Estimates, from a fitted model

# ML-estimated ε_∞; ML-estimated formation enthalpy [eV atom⁻¹]; ML-estimated Hill shear modulus [GPa]; ML-estimated compression modulus [GPa]
SrSn0.9Ti0.1O3: 3.9 -2.67 90 164
Sr21Cd4Sb18: 9 -1.03 21 36.4
NaNiH3: 7.3 -0.19 38 61
O0.98S0.02: 2.6 0.09 4.5 6.0
K0.94Cs0.06Cl: 2.2 -2.27 9 17.7
Tm2PtI8: 4.8 -1.16 7.8 13.3
AlCoO2: 4.4 -2.40 110 199
Sr2HgS3: 5.5 -1.67 24 49.0
Yb2BrCl9: 3.3 -1.67 6.3 12.8
BaZn3Ti4O12 (Im-3): 5.4 -2.91 80 173
MnInW9O9: 7.8 -1.29 58 177
Al0.12Ga0.3686Fe0.0114In0.5P: 9 -0.44 40 78
tetragonal ZnAg2GeS4 (I-4, tetragonal): 5.9 -0.50 20 62
Yb2Hf2S7: 7.3 -1.99 36 70
SbN: 10 0.20 43 51
NiS4Yb2: 8 -1.63 33 74
MnGeF6: 2.0 -2.81 24 18.6
BiN: 15 0.37 50 76
Pb1.83Mg0.42Nb1.58O6.39: 5.7 -2.33 44 91
ordered CaCd2Sb1.5P0.5: 13 -0.56 26 49.1
Cu0.95Be0.05SO4: 3.0 -1.37 31 55
AlP2: 11 -0.50 60 84
Y0.21Hf0.79O1.9: 4.3 -3.87 100 182
Ge13Te9Se4: 36 -0.24 20 37.8
SrZr0.3Ti0.7O3: 5.0 -3.51 100 158
Pd0.95Co0.05Cl (F-43m): 7.0 -0.52 14 52
Zn4P6O19: 2.7 -2.35 42 79
MoPdS4: 9 -0.51 15 25.2
Mg6BN5: 3.9 -1.01 51 103
LaSnAsO: 11 -1.89 30 61
SmGaS3: 6.4 -1.66 32 72
NbCl3: 6.0 -1.51 15 23.3